Formula  Space group  Functional  Result
As3GaSr3  Pnma  ML-r2SCAN+rVV10  energy separation between the two lowest conduction bands 0.04 eV
TlCo4As2  P42/mnm  ML-DFT (r2SCAN)  abs((N_↑ − N_↓)/(N_↑ + N_↓)) at E_F 19.5 %